Approximate values from a learned model for materials that may not exist

Compound; Theory; Remark; Valence band discontinuity ΔE_v (positive if higher in the first layer) [eV]
AlP₀.₉₃₇₅As₀.₀₆₂₅/Al₀.₅Ga₀.₅As₀.₄₃₇₅Sb₀.₅₆₂₅ interface grown on GaAs(001); ML-HSE06+SOC; this method failed a lab check; -1.4
InP₀.₃₁₂₅As₀.₆₈₇₅/In₀.₈₇₅Al₀.₀₆₂₅Ga₀.₀₆₂₅P interface grown on InP(001); ML-HSE06+SOC; this method failed a lab check; 0.4
Ga₀.₂₅In₀.₇₅As/Al₀.₈₁₂₅In₀.₁₈₇₅As interface grown on InAs₀.₇₅P₀.₂₅(001); ML-HSE06+SOC; this method failed a lab check; 0.2
InAs/Al0.75Ga0.25P on GaSb(001); ML-HSE06+SOC; this method failed a lab check; 0.2
Ga₀.₅₆₂₅In₀.₄₃₇₅As/Ge₀.₇₁₈₇₅Si₀.₂₈₁₂₅ interface grown on In₀.₃₇₅Al₀.₆₂₅As(001); ML-HSE06+SOC; this method failed a lab check; -0.4
In₀.₅Ga₀.₅As₀.₉₃₇₅P₀.₀₆₂₅/InP interface grown on AlAs(001); ML-HSE06+SOC; this method failed a lab check; 0.4
In0.875Ga0.125As/AlAs0.9375P0.0625 on GaAs(110); ML-HSE06+SOC; this method failed a lab check; 0.9
Al0.5625Ga0.4375P/In0.1875Ga0.8125As0.625P0.375 on AlP(001); ML-HSE06+SOC; this method failed a lab check; -0.9
Sn₀.₀₉₃₇₅Si₀.₉₀₆₂₅/InAs interface grown on GaP(001); ML-HSE06+SOC; this method failed a lab check; -0.4
InP/In₀.₅Ga₀.₅As₀.₇₅P₀.₂₅ interface grown on GaAs(001); ML-HSE06+SOC; this method failed a lab check; -0.3
InP₀.₅As₀.₅/Al₀.₁₈₇₅In₀.₈₁₂₅P interface grown on InAs(110); ML-HSE06+SOC; this method failed a lab check; 0.2
Si₀.₇₈₁₂₅Ge₀.₁₂₅Sn₀.₀₉₃₇₅/Ga₀.₃₇₅In₀.₆₂₅P interface grown on GaAs(110); ML-HSE06+SOC; this method failed a lab check; 0.5
InP/Al0.625Ga0.375As0.4375Sb0.5625 on Al0.125Ga0.875P(001); ML-HSE06+SOC; this method failed a lab check; -0.8
Ge₀.₆₂₅Si₀.₃₇₅/In₀.₁₈₇₅Al₀.₁₈₇₅Ga₀.₆₂₅P interface grown on Ge(110); ML-HSE06+SOC; this method failed a lab check; 0.8
Ga₀.₆₂₅In₀.₃₇₅P/Al₀.₁₂₅Ga₀.₈₇₅As₀.₉₃₇₅P₀.₀₆₂₅ interface grown on GaAs(001); ML-HSE06+SOC; this method failed a lab check; -0.3
In₀.₃₇₅Al₀.₆₂₅As₀.₁₈₇₅Sb₀.₈₁₂₅/Al₀.₅₆₂₅In₀.₄₃₇₅Sb interface grown on GaSb(001); ML-HSE06+SOC; this method failed a lab check; -0.2
ZnS0.3125Se0.5625Te0.125/AlAs0.3125P0.6875 on GaAs(001); ML-HSE06+SOC; this method failed a lab check; -0.1
Si0.5Ge0.4375Sn0.0625/GaAs on Si0.5Ge0.5(001); ML-HSE06+SOC; this method failed a lab check; 0.2
Hg₀.₁₂₅Zn₀.₈₇₅S₀.₆₈₇₅Te₀.₃₁₂₅/AlP₀.₂₅As₀.₇₅ interface grown on AlAs(001); ML-HSE06+SOC; this method failed a lab check; 0.0
MgS/Si₀.₈₇₅Ge₀.₀₉₃₇₅Sn₀.₀₃₁₂₅ interface grown on GaAs(110); ML-HSE06+SOC; this method failed a lab check; -2.3
InP/In₀.₅Al₀.₂₅Ga₀.₂₅As interface grown on In₀.₇₅Al₀.₂₅As(001); ML-HSE06+SOC; this method failed a lab check; -0.3
AlSb₀.₅₆₂₅As₀.₄₃₇₅/InP interface grown on GaAs(001); ML-HSE06+SOC; this method failed a lab check; 0.6
Ga₀.₉₃₇₅Al₀.₀₆₂₅N/Al₀.₈₁₂₅In₀.₁₈₇₅N interface grown on ZnO(0001); ML-HSE06+SOC; this method failed a lab check; 0.3
Ga₀.₉₃₇₅Al₀.₀₆₂₅P/Al₀.₆₂₅Ga₀.₃₇₅As₀.₅P₀.₅ interface grown on GaAs₀.₂₅P₀.₇₅(001); ML-HSE06+SOC; this method failed a lab check; 0.0